Estimates for ideal, clean interfaces

Within surrogate r²SCAN+rVV10, R3̄m NaInS₂(101̄1) grown on C2/m indium germanate (010) is found to have a work of separation of 0.79 J/m².
Pm3̄m ScPt(111) grown on P6/mmm LaGa₂(101̄1) was studied in surrogate r²SCAN+rVV10, where its work of separation equals 2.44 J/m².
Within surrogate r²SCAN+rVV10, Cmcm LaRh(010) grown on Im3̄m niobium(111) is found to have a work of separation of 2.44 J/m².
Within surrogate r²SCAN+rVV10, Pm3̄m ZrRu(100) grown on I4₁md tantalum arsenide (103) is found to have a work of separation of 3.5 J/m².
R3̄m GST124(0001) grown on I4₁/a CaZnF₄(001) was studied in surrogate r²SCAN+rVV10, where its work of separation equals 0.26 J/m².
Al₃Sc(111) on top of N-ended molybdenum mononitride (112̄0) was studied in surrogate r²SCAN+rVV10 (remark: this method has passed no lab check, and failed one on pairs that react), where its work of separation equals 2.5 J/m².
Fddd indium oxyfluoride (100) grown on F4̄3m aluminum phosphide (110) was studied in surrogate r²SCAN+rVV10, where its work of separation equals 1.87 J/m².
R3̄ La₄Ti₃O₁₂(011̄2) grown on R3̄c lanthanum aluminate (101̄1) was studied in surrogate r²SCAN+rVV10, where its work of separation equals 2.09 J/m².